According to ML-DFT (r2SCAN), MgAu4Zn3 (I4/mmm) has a colour CIELAB (L*) of 88.7.

According to ML-r2SCAN+rVV10, tetragonal mercury beryllium sulfide (Hg$_3$BeS$_4$) (I$\bar{4}$2m, tetragonal) (at 300 K) has a median lifetime (heat carriers) of 5.3 ps.

According to ML-r2SCAN+rVV10, monoclinic La4 Sb1 Si1 Te2 (P2/m, monoclinic) has a Poisson ratio of 0.261.

According to ML-r2SCAN+rVV10, tetragonal Ta$_2$Cu$_4$ZnSn intermetallic (P4/mmm, tetragonal) has a largest atomic moment of 0.324 μB.

According to ML-DFT (r2SCAN), triclinic H3 Os1 P2 Si1 Sr1 (P$\bar{1}$, triclinic) has an electron density of states mass of 1.14 m_e.

At the ML-DFT (r2SCAN) level, Rb2KWO3F3 (Fmm2) shows a hole density of states mass of 7.6 m_e.

At the ML-r2SCAN+rVV10 level, monoclinic yttrium tin indium telluride (Y$_6$SnIn$_2$Te$_3$) (C2/m, monoclinic) shows an elastic constant (C13) of 42 GPa.